SrCaSn2Te4 (P2/m) | ML-r²SCAN+rVV10 | formation energy: -1.1 eV per atom
hexagonal W3Mo2N6 (tungsten molybdenum nitride) (P63/mcm) | ML-PBEsol | formation energy: -0.5 eV per atom